Estimated by a model fitted to DFT

* diamond cubic Si, Co_i interstitial next to an extra, interstitial Cu atom: surrogate HSE06 (remark: shallow levels aren't counted) +1/0 level below the conduction band minimum 0.4 eV
* beta-Ga2O3 (C2/m), calcium on the gallium site next to interstitial nickel: ML-predicted HSE06 (remark: shallow levels aren't counted) transition level below conduction band (+1/0) 1.19 eV
* wurtzite AlN, O_N-Re_Al pair: ML-predicted HSE06 (remark: shallow levels aren't counted) ε(+2/+1) measured down from the conduction band edge 3.22 eV
* zinc-blende AlAs (F-43m), Nb-on-Al substitution next to the Ta-on-Al substitution: ML-predicted HSE06 (remark: shallow levels aren't counted) transition level below conduction band (+3/+2) 1.8 eV
* α-quartz SiO2, Al at a Si site next to Sr on the Si site: ML-estimated HSE06 (remark: shallow levels aren't counted) ε(+1/0) measured down from the conduction band edge 6.48 eV
* 4H-SiC, In on C's site next to Ti on Si's site: ML-HSE06 (remark: shallow levels aren't counted) ε(0/-1) measured down from the conduction band edge 1.43 eV
* HfZrO4 (Pc), P substituting for Zr as a nearest neighbour of the Ga_Hf substitutional defect, an ordered alloy: ML-HSE06 (remark: shallow levels aren't counted) ε(+1/0) measured down from the conduction band edge 4.74 eV
* HfO2 (Pca21), Lu_Hf-Mo_Hf pair: surrogate HSE06 (remark: shallow levels aren't counted) transition level below conduction band (-4/-5) 0.42 eV